Estimates, from a fitted model

For each compound: ML-estimated characteristic Debye temperature [kelvin]; ML-estimated modulus of compression [GPa]; ML-estimated thermal conductivity λ [W/(m K)]; ML-estimated α_L [10⁻⁶ K⁻¹]
Sb₂S₀.₁Se₀.₉Te₂ = 177, 41.0, 0.80, 17.1
Sb1.92Sc0.08Te3 = 167, 35.8, 1.09, 17.0
Na5IO6 = 431, 59, 2.59, 29.0
HfO = 419, 226, 12.6, 7.5
P₃Pt₇ = 201, 210, 13.3, 10.1
TaFe₁.₂₃Te₂.₉₇Ba₀.₀₃ = 180, 37.1, 1.74, 16.3
intermetallic Ni₁₃Ir₃ = 398, 219, 55, 11.1
ScGeTe₃ = 188, 32.0, 1.54, 13.0
Eu3Sn5 = 191, 45.1, 6.0, 17.9
intermetallic Ag₀.₉₃Cd₀.₀₇ = 219, 101, 249, 19.5
Hf0.24Ce0.8Mn1.06P0.9 = 320, 94, 2.60, 13.2
Cu₄CoGe₂S₇ = 327, 77, 2.25, 9.5
tetragonal C₂O₇Tm₂ [P4₁2₁2] = 437, 125, 2.55, 10.1
Y6V2In = 249, 56, 1.51, 11.1
LuPdSi (lutetium palladium silicide) = 279, 132, 14.4, 11.9
Lu₂Te₃ (lutetium telluride) = 184, 39.4, 1.87, 11.2
In₀.₁₃Pd₀.₈₇Te₂ (indium palladium telluride) = 205, 68, 12.1, 13.9
RbRu₄Cu₃O₁₂ (rubidium ruthenium copper oxide) = 479, 211, 5.4, 9.2
BaKGaS₃ (barium potassium gallium sulfide) = 221, 29.1, 1.28, 19.5
Sr₇C₁₂Ir₁₂ = 282, 136, 10.0, 9.2
SrCo2Sn2 = 259, 59, 15.7, 15.0
Cu₆H₄S₉ = 278, 47.9, 3.53, 14.4
KNaAl₂Ag₂S₅ = 239, 34.1, 0.53, 17.9
intermetallic Nd₀.₃Sm₀.₇NiBi = 248, 82, 2.13, 13.1
TiCoC (titanium cobalt carbide) = 572, 234, 13.1, 8.2
intermetallic MnRhGa₃ = 316, 117, 12.8, 14.1
CsMnBeSnAs3 = 218, 34.1, 1.49, 16.9
Cr₂Rh₁₅S₁₅ (chromium rhodium sulfide) = 344, 147, 3.63, 9.2
cubic intermetallic Co₂Rh [Fm3̄m] = 431, 205, 92, 10.6
intermetallic Zr₂Ni₀.₄₉Fe₀.₅₁ = 235, 104, 6.3, 11.5
Hf₂Ta₂FeP₃ (hafnium tantalum iron phosphide) = 385, 202, 6.9, 8.2
NaCdInTe₃ (sodium cadmium indium telluride) = 142, 23.6, 0.60, 15.4